Estimates, from a fitted model

In Tl0.8Na0.2CuS2 the ML-estimated formation enthalpy per atom is -0.38 eV/at. at room temperature. Meanwhile, the ML-estimated formation enthalpy of I4/mmm CF2 is -1.51 eV per atom. Sample: LaCu3S4. Known ML-estimated heat of formation: -0.93 eV per atom.